Values estimated by a neural network for real and hypothetical materials (not calculations):

ML-HSE06 run on TlI2Cl in Pnna finished: estimated electronic band gap = 1.93 eV
ML-DD-RSH-CAM with spin-orbit coupling run on ReBi5Ba6OBr4F30 in P1 finished: estimated electronic band gap = 3.78 eV
ML-HSE06 run on barium silver zinc nitride Ba2AgZnN in P-6m2 finished: estimated electronic band gap = 0.00 eV
ML-HSE06 run on barium copper nitride Ba4CuN3 in P-6m2 finished: estimated electronic band gap = 0.55 eV
ML-HSE06 run on ThS2Br2 in C2/m finished: estimated electronic band gap = 3.13 eV
ML-HSE06 run on C20H13NO2 in P2_1 finished: estimated electronic band gap = 3.08 eV
ML-GW (G₀W₀@r²SCAN) run on Sb2Mg4O9 in P-3c1 finished: estimated electronic band gap = 5.76 eV
ML-HSE06 run on strontium rhodium nitride Sr6RhN in C2/m finished: estimated electronic band gap = 0.00 eV